Estimates from a network trained on simulations for real and hypothetical materials.

tetragonal Cu<sub>2</sub>Nb<sub>2</sub>Th<sub>3</sub>BaSb (I4mm, #107)
functional: ML-DFT-r2SCAN
interband ε2 (3 eV): 13.4

rhombohedral CuZr<sub>4</sub>S<sub>8</sub> (copper zirconium sulfide) (R-3m, #166)
functional: ML-DFT-r2SCAN
interband ε2 (3 eV): 6.61

orthorhombic Sc-Pd-Au-Zn compound Sc<sub>2</sub>PdAu<sub>4</sub>Zn<sub>2</sub> (Amm2, #38)
functional: ML-DFT-r2SCAN
interband ε2 (3 eV): 11.8

tetragonal Rh-Pd-Ga compound RhPd<sub>2</sub>Ga<sub>3</sub> (P4/mmm, #123)
functional: ML-DFT-r2SCAN
interband ε2 (3 eV): 9.6